* Ni3Pt intermetallic (#123): ML-GGA-PBEsol electrical resistivity at 300 K 3.33 μΩ·cm
* Ca6In8Ni9 intermetallic (#11): ML-r²SCAN electrical resistivity at 300 K 36.8 μΩ·cm